La(001) on YB6(111) (calcium hexaboride structure)
functional: ML-r²SCAN+rVV10
remark: this method failed a lab check
interfacial work of separation: 2.14 J m-2

Bi8Sc7Ir(CoO3)16 in R-3
functional: ML-r2SCAN meta-GGA
incompressibility: 169 GPa

amorphous Ta0.8Sb0.2O1.7/GaN heterojunction
functional: ML-r²SCAN with hybrid band edges
remark: a learned potential made the glass; this method failed a lab check
conduction band discontinuity (Ta0.8Sb0.2O1.7 minus GaN): 1.14 eV

Hf3Zr3Al3Pd2Au in #164
functional: ML-r2SCAN meta-GGA
estimated band gap: 0.00 eV

cubic CsAu(110)/cubic Si(100) interface
functional: ML-r²SCAN+rVV10
remark: this method failed a lab check
interfacial work of separation: 1.19 J m-2

CaSi/6H-SiC(0001) metal-semiconductor junction
functional: ML-r2SCAN meta-GGA
interface energy: 1.91 J m-2

monoclinic LuNbO4(110)/orthorhombic Sc2Se3(001) heterointerface
functional: ML-r²SCAN+rVV10 with HSE06 band edges
valence band step from Sc2Se3 to LuNbO4: -2.73 eV

TaSb in #63, (111) face
functional: ML-r2SCAN meta-GGA
surface energy per unit area: 0.95 J m-2

Tl3In3SiS8 in #9, carriers: holes
functional: ML-HSE06 with spin-orbit coupling where it matters, averaged at 300 K, over all directions
average hole effective mass (HSE06): 1.29 m_e

VCr3Rh4 in #139, (112) face
functional: ML-r2SCAN meta-GGA
surface energy per unit area: 2.46 J m-2

BeAs in #61
functional: ML-r²SCAN+rVV10
shear modulus μ: 63 GPa

CuTaF8 in P21, (011) surface
functional: ML-r2SCAN meta-GGA
F adsorption energy (r2SCAN): 2.39 eV